Estimates, from a fitted model

ML-estimated microhardness [gigapascals]:
K10DyBiTe6Se2, 0.76
CuSr, 1.0
Im-3m Nd0.85Pr0.15, 0.51
Al3C3Cd3Ge6Ho7, 4.9
Pm-3m Si0.61Ni0.46Fe0.0558Co0.8742, 8.0
N2Sr3, 3.4
Cs3O9Sb5, 1.8
CuCoOsPd, 3.1
P12Ru, 9
AuNi2, 2.3
I4/mmm VCo2Ge2, 7.1
PbSi0.7Sn0.3O3, 4.2
Ca1.94Zn0.06Si, 2.7
V0.02Co1.98Al3Si, 10
Pt0.9Pd0.1, 0.76
Ti0.36Zr0.64B2, 23